# Neural-network predictions for real and hypothetical materials (not first-principles results)

When Lu2Ge2O7 [P21/c, monoclinic] is calculated with ML-r2SCAN, quasi-harmonic to first order, the average linear CTE at 300 K (r2SCAN) is 2.5 10⁻⁶/K. We ran ML-HSE06 hybrid DFT on Hf11VFe21O47 [R3m] and found that its predicted E_gap is 1.89 eV. We ran ML-r2SCAN+rVV10 on SnTe(100) (Fm-3m) deposited on K3Sb(0001) (P63/mmc) (remark: this method failed a lab check) and found that its interface separation energy is 0.49 J/m². We ran ML-r2SCAN+rVV10 on the (001) surface of C30H26Co3O16 [P-1] and found that its surface formation energy is 0.20 J/m². When an Al atom occupying a Ga lattice site in Ga15RhON15 [Cm, monoclinic] (at the chemical potential limit most favorable to the defect) is calculated with ML-r2SCAN with HSE06 band edges (remark: further charges may be stable), the formation energy for EF in the middle of the band gap is -0.16 eV. When the neutral Na vacancy in Ba3Na4P2O2 [Pnc2, orthorhombic] (Na-rich conditions) is calculated with ML-r2SCAN meta-GGA, the E_form is 1.22 eV. We ran ML-r2SCAN+rVV10 on the hafnium manganese germanide HfMn13Ge3 [Pbam, orthorhombic] and found that its ΔHf is -0.12 eV per atom. We ran ML-r2SCAN meta-GGA on a (120)-oriented C11H10N4O surface [Aea2, orthorhombic] and found that its surface formation energy is 0.08 J/m². We ran ML-r2SCAN meta-GGA on the (110) surface plane of Ta6W5Fe intermetallic [Immm, orthorhombic] and found that its surface formation energy is 3.25 J/m². We ran ML-r2SCAN+rVV10 on the cesium scandium zirconium selenide Cs2Sc2ZrSe6 [P21, monoclinic] and found that its predicted E_gap is 1.35 eV. We ran ML-HSE06 on a learned potential's paths on vacancy-mediated Zn self-diffusion in BiZn2O2(VO4) [Pnma, orthorhombic] (ion charge: 2, path: the easiest) and found that its diffusion energy barrier is 1.14 eV. When Nb3O7F [Cmmm] is calculated with ML-r2SCAN meta-GGA, the average electron effective mass is 0.58 m0. When a (001)-oriented MnAlBO5 surface [P4/nmm, tetragonal] is calculated with ML-r2SCAN+U, the ionization energy is 7.48 eV. When amorphous silicon yttrium aluminum oxynitride (Si0.43Y0.37Al0.2O1.447N0.179) is calculated with ML-r2SCAN meta-GGA (remark: a learned potential made the glass), the formation energy E_f is -3.08 eV per atom. When Sr4Fe3Si5 [C2/m] is calculated with ML-r2SCAN meta-GGA, the predicted E_gap is 0.00 eV. When ScRe2 on H-terminated diamond(001) is calculated with ML-r2SCAN with HSE06 band edges (remark: this method failed a lab check), the n-SBH is 3.96 eV. We ran ML-PBEsol+U on Ag2PbCdO4 [C2/m] and found that its ε∞ is 7.67. We ran ML-HSE06 hybrid DFT on Al2GeO4 [Ama2, orthorhombic] and found that its ε∞ is 2.98. We ran ML-HSE06 + SOC on Zn0.8125Mg0.1875S0.125Se0.875/Si0.1875Ge0.8125 on Si0.125Ge0.875(001) (remark: this method failed a lab check) and found that its CBO (Si0.1875Ge0.8125 relative to Zn0.8125Mg0.1875S0.125Se0.875) is -0.01 eV. We ran ML-HSEsol on Mg2Ti3Pd2PtSn3 [P3m1] and found that its static dielectric constant κ is 29.7. We ran ML-r2SCAN+rVV10 on amorphous Hf77Co15Y8 oxynitride with 15% N (remark: a learned potential made the glass) and found that its ΔEf is -3.23 eV per atom. When C7H11LaN10O6 [I212121] is calculated with ML-r2SCAN+rVV10, the B0 is 32.3 GPa. We ran ML-r2SCAN+rVV10 on the (102) surface plane of cesium tin chloride CsSnCl3 [Pnma, orthorhombic] and found that its surface formation energy is 0.20 J/m². We ran ML-r2SCAN+rVV10 on Co2WSe5 [P3m1] and found that its ΔHf is -0.36 eV per atom.